These calculated values have been blurred a little, so none is exact

GaN (P63mc), diffusing La interstitials in the +3 charge state, wurtzite
functional: approximate r2SCAN
remark: In r2SCAN a form with the displaced host atom further from the guest, or the host further rearranged, lies up to 0.8 eV below the lowest compact form
migration barrier (within the (0 0 1) plane): 1.21 eV

monoclinic HfO2 (P21/c), sulfur in place of one oxygen atom paired with interstitial copper
functional: approximate HSE06
remark: a level of S_O–Cu_i may be missing
energy of the +1/-1 transition above the valence band top: 4.71 eV

alpha-quartz SiO2 (P3221), As_Si-C_O complex
functional: approximate HSE06
remark: As_Si–C_O(-3) has rearranged away from the named sites; the host may rearrange around As_Si–C_O(-3); As_Si–C_O(-3) may not be converged; As_Si–C_O can rearrange into a lower defect
binding energy (positive if they attract) (As_Si(-1) + C_O(-2) → As_Si–C_O(-3)): -0.7 eV

hexagonal BN, B_N-Be_B pair
functional: approximate HSE06
fixed-charge binding energy for B_N(0) + Be_B(-1) → B_N–Be_B(-1): -0.35 eV

diamond cubic Si (Fd-3m), As_Si-Ge_Si pair
functional: approximate HSE06
binding energy for E_F pinned at mid-gap: -0.19 eV

4H-SiC, nearest-neighbor pair of an oxygen atom at an interstitial site and fluorine substituting for carbon
functional: approximate HSE06
energy released by the reaction F_C(0) + O_i(0) → F_C–O_i(0): 5.18 eV

HfZrO4 (Pc), complex of aluminum in place of one zirconium atom and a La_Hf substitution, an ordered alloy
functional: approximate HSE06
remark: the host may rearrange around Al_Zr–La_Hf(0)
binding energy, neutral complex from neutral partners: 1.22 eV

zinc-blende GaP, mobile interstitial Ca in charge state +2
functional: approximate HSE06
hopping barrier for long-range diffusion (in all three dimensions): 1.61 eV

alpha-Al2O3 (R-3c), substitutional C on the O site directly beside a single La atom replacing Al
functional: approximate HSE06
defect-pair binding energy for C_O(0) + La_Al(0) → C_O–La_Al(0): 0.9 eV

cubic Y2O3 (Ia-3), F-on-O substitution adjacent to N on the O sublattice
functional: approximate HSE06
charge transition level (+1/0) below the conduction band minimum: 3.9 eV

rock-salt ZrN, vacancy-mediated Ag_Zr (V_Zr partner)
functional: approximate r2SCAN
migration barrier (in all three dimensions): 3.63 eV

β-Ga2O3, nearest-neighbour pair of F occupying one O site and a single Ge atom replacing Ga
functional: approximate HSE06
binding energy, neutral complex from neutral partners: -0.03 eV